- Co2Mg2Ca (I4/mmm): ML-DFT-r2SCAN volume-normalised absorption cross-section of a small spherical particle in water over 400–700 nm 16.9 μm²/μm³
- AlNb3C (Pm-3m): ML-DFT-r2SCAN dielectric loss factor ε″ at 633 nm wavelength 22.3
- Au3Pd5Cu2Ba4 (R-3): ML-DFT-r2SCAN energy of the lowest-lying plasmon 8.0 eV
- YSrH5 (C2/c): ML-r2SCAN shifted to the HSE06 gap double refraction for 589 nm light 0.107